Estimated by a model fitted to DFT

Calculations on Ga on W's site next to Zn on W's site in 2H-WSe2 (P63/mmc) with surrogate HSE06 (remark: shallow levels aren't counted) yield a (−1/−2) CTL above the VBM of 0.66 eV. With surrogate HSE06, we obtain for the complex formed by a substitutional Cu impurity at the La site and a substitutional Zn impurity at the La site in rhombohedral lanthanum aluminate (R-3c) (remark: shallow levels aren't counted) a (−1/−2) CTL above the VBM of 1.18 eV.